Estimated by a model fitted to DFT

surrogate r²SCAN+rVV10 gives a cubic SnF<sub>3</sub>(100)/cuprite Cu<sub>2</sub>O(110) junction a work of separation of 0.54 J/m².
surrogate r²SCAN+rVV10 predicts that a cubic SrHg(110)/tetragonal Cu<sub>2</sub>S(100) junction (remark: this method failed a lab check: work of separation) has a work of separation of 1.88 J/m².
surrogate r²SCAN+rVV10 predicts that I4/mmm Sm2O2Te(103) on R3c BiFeO3(11-20) has a work of separation of 1.41 J/m².
surrogate r²SCAN+rVV10 predicts that a body-centered cubic Na(110)/orthorhombic BaPd(010) junction has a work of separation of 0.46 J/m².
surrogate r²SCAN+rVV10 gives P4/nmm CaHBr(001) on Fm-3m PbS(100) a work of separation of 0.22 J/m².
surrogate r²SCAN+rVV10 gives a cubic SrCl<sub>2</sub>(111)/rhombohedral InF<sub>3</sub>(0001) junction a work of separation of 0.51 J/m².
surrogate r²SCAN+rVV10 predicts that La(111) on a wolframite-type InTaO<sub>4</sub>(010) substrate (remark: this method failed a lab check: a work of adhesion's change between two substrates) has a work of separation of 2.77 J/m².
surrogate r²SCAN+rVV10 gives a B2 NdCd(110)/orthorhombic ScSi(001) junction a work of separation of 1.91 J/m².
surrogate r²SCAN+rVV10 predicts that R-3m PtCoO2(01-12) on Fm-3m Ir(111) has a work of separation of 2.88 J/m².
surrogate r²SCAN+rVV10 predicts that AgMg(110) on a lithium niobate-type LiTaO<sub>3</sub>(10−10) substrate (remark: this method failed a lab check: a work of adhesion's change between two substrates) has a work of separation of 0.94 J/m².
surrogate r²SCAN+rVV10 predicts that a β-Ta<sub>2</sub>N(10-10)/orthorhombic SiSe<sub>2</sub>(110) junction (remark: this method failed a lab check: work of separation) has a work of separation of 1.33 J/m².
surrogate r²SCAN+rVV10 predicts that Zn(0001) on a TaN-terminated ε-Fe2N-type Ta<sub>2</sub>N(10−11) substrate (remark: this method has passed no lab check, and failed one on pairs that react) has a work of separation of 2.01 J/m².
surrogate r²SCAN+rVV10 gives a tetragonal Ta<sub>5</sub>Si<sub>3</sub>(211)/hexagonal Ti(10-10) junction a work of separation of 4.54 J/m².
surrogate r²SCAN+rVV10 predicts that Hf(0001) on YPO4(100) (zircon structure) (remark: this method failed a lab check: a work of adhesion's change between two substrates) has a work of separation of 1.48 J/m².
surrogate r²SCAN+rVV10 predicts that a tetragonal Sr<sub>4</sub>As<sub>2</sub>O(001)/tetragonal SrMoO<sub>4</sub>(101) junction has a work of separation of 0.9 J/m².
surrogate r²SCAN+rVV10 gives a cubic SrHg(100)/β-Co(100) junction a work of separation of 2.15 J/m².
surrogate r²SCAN+rVV10 predicts that a body-centered cubic Ag<sub>3</sub>PO<sub>4</sub>(110)/SiC(110) (F-43m) junction has a work of separation of 2.58 J/m².
surrogate r²SCAN+rVV10 gives a cubic ScPt<sub>3</sub>(110)/hexagonal V<sub>2</sub>AlC(0001) junction a work of separation of 5.2 J/m².
surrogate r²SCAN+rVV10 predicts that a CrB-type TaB(111)/tetragonal Ti<sub>2</sub>N(110) junction has a work of separation of 4.27 J/m².
surrogate r²SCAN+rVV10 predicts that a body-centered cubic Ra(110)/orthorhombic Zr<sub>2</sub>Se(100) junction has a work of separation of 1.03 J/m².
surrogate r²SCAN+rVV10 gives a tetragonal CuAu(101)/β-Ta<sub>2</sub>N(11-2-1) junction a work of separation of 3.13 J/m².
surrogate r²SCAN+rVV10 gives Fd-3m ZnRh2O4(100) on Pnnm FeAs2(101) a work of separation of 2.41 J/m².
surrogate r²SCAN+rVV10 predicts that an orthorhombic Cr<sub>3</sub>C<sub>2</sub>(001)/tetragonal ZnGeP<sub>2</sub>(100) junction (remark: this method failed a lab check: work of separation) has a work of separation of 3.06 J/m².
surrogate r²SCAN+rVV10 predicts that a tetragonal Ir<sub>3</sub>Si(101)/tetragonal Bi<sub>2</sub>OS<sub>2</sub>(001) junction (remark: this method failed a lab check: work of separation) has a work of separation of 1.63 J/m².